Estimated by a model fitted to DFT

cubic Y2O3, N occupying one O site and one Li atom in an interstitial position on neighbouring sites by surrogate HSE06 => binding energy of the pair in charge state 0 0.58 eV
α-quartz SiO2, Sc_Si substitutional defect directly beside Ag on the Si sublattice by ML-estimated HSE06 (remark: shallow levels aren't counted) => location of ε(0/-1) above the valence band edge 1.83 eV
4H-SiC, complex of a B atom occupying a C site and Se substituting for Si by ML-HSE06 (remark: shallow levels aren't counted) => +1/0 level, VBM-referenced 2.58 eV
baddeleyite-type hafnium dioxide, complex of a hydrogen interstitial and a vanadium interstitial by estimated HSE06 hybrid DFT => association energy (positive if bound) for H_{i}^{-} + vanadium_{i}^{-} ⇌ (H_{i}–vanadium_{i})^{2-} 0.23 eV
θ-Al2O3, Te at a site normally held by O in the first coordination shell of Na on the Al sublattice by estimated HSE06 (remark: shallow levels aren't counted) => transition level above valence band (+4/+3) 0.76 eV
SiGe, ordered as zinc blende (the real alloy is random), Si monovacancy in the first coordination shell of Be substituting for Ge by ML-estimated HSE06 => complex binding energy for total charge 0 1.35 eV
monoclinic ZrO2, -6 state of vacancy-assisted Be on Zr sites (with V_Zr) by ML-predicted HSE06 => activation energy for migration 2.09 eV
diamond cubic Si (Fd-3m), nearest-neighbor pair of Zn at a Si site and Al replacing a Si atom by surrogate HSE06 => defect-pair binding energy for Al_Si(-1) + Zn_Si(+1) → Al_Si–Zn_Si(0) 1.16 eV
β-Ga2O3, B replacing a Ga atom paired with substitutional Sc on the Ga sublattice by ML-HSE06 => stabilization energy of the pair in B_Ga(+1) + Sc_Ga(0) → B_Ga–Sc_Ga(+1) 0.25 eV
orthorhombic Si2N2O, nearest-neighbor pair of Te replacing a N atom and C on the N site by surrogate HSE06 => binding energy (positive if they attract) (C_N(0) + Te_N(+2) → C_N–Te_N(+2)) 0.91 eV
crystalline InGaZnO4, with Ga and Zn ordered in rows, nearest-neighbor pair of an extra, interstitial O atom and B substituting for In by surrogate HSE06 => binding energy of the complex formed via B_In(+1) + O_i(+1) → B_In–O_i(+2) 1.07 eV
wurtzite BeO, nearest-neighbour configuration of the Si-on-Be substitution and a single H interstitial by estimated HSE06 (remark: shallow levels aren't counted) => energy of the +1/-1 transition above the valence band top 7.22 eV